Y3Sc7O14 (Amm2), O migration by the vacancy mechanism, path: the easiest
functional: ML-r2SCAN on a learned potential's paths
migration energy: 1.56 eV

orthorhombic CaZrO₃ (calcium zirconate) (Pnma, no. 62), vacancy-mediated Ca self-diffusion, ion charge: 2, path: the easiest
functional: ML-HSE06 on a learned potential's paths
migration energy: 2.78 eV

tetragonal SrMoO₄ (strontium molybdate) (I4₁/a, no. 88), migration of the Sr interstitial, ion charge: 2, path: the easiest
functional: ML-HSE06 on a learned potential's paths
migration energy: 0.37 eV

monoclinic Zn₂CdS₃ (Cc, no. 9), vacancy-mediated Cd self-diffusion, ion charge: 2, path: the easiest
functional: ML-HSE06 on a learned potential's paths
migration energy: 1.05 eV

tetragonal YGaSn (I4₁md, no. 109), vacancy-mediated Sn self-diffusion, path: the easiest
functional: ML-r2SCAN on a learned potential's paths
migration energy: 0.55 eV

triclinic HfZr₃O₈ (P1, no. 1), vacancy-mediated O self-diffusion, ion charge: -2, path: the easiest
functional: ML-r2SCAN on a learned potential's paths
migration energy: 0.65 eV

tetragonal CaHg₂ZnTe₄ (I4̄2m, no. 121), migration of the Te interstitial, path: the easiest
functional: ML-HSE06 on a learned potential's paths
migration energy: 0.25 eV

CuPaSn2S5 (Cmc21), Pa migration by the vacancy mechanism, charge: 1, path: the easiest
functional: ML-HSE06 on a learned potential's paths
migration energy: 1.77 eV